Properties predicted by machine learning for materials that may not exist

formula & symmetry & functional & formation enthalpy [eV atom⁻¹] \\
\hline
Co2Th2GeSe3 & I4/mmm & ML-r2SCAN & -1.14 \\